1. Mg3Si2Ru14 (No. 6): ML-r²SCAN+rVV10 bulk modulus 234 GPa
2. Pt13Ni4FeUN (No. 131): ML-r²SCAN bulk modulus 234 GPa
3. Hf8P (No. 65): ML-r²SCAN bulk modulus 118 GPa
4. C16H16CoN2O4 (No. 2): ML-r²SCAN+rVV10 bulk modulus 18.7 GPa
5. Cu4Ni2Ag3Au3F24 (P-1): ML-r²SCAN+rVV10 bulk modulus 53 GPa
6. IrPSe (No. 29): ML-r²SCAN bulk modulus 183 GPa
7. TiHfAg2O5 (No. 35): ML-r²SCAN bulk modulus 135 GPa
8. Y2Al13Fe2Co10Au3 (P-6m2): ML-r²SCAN bulk modulus 132 GPa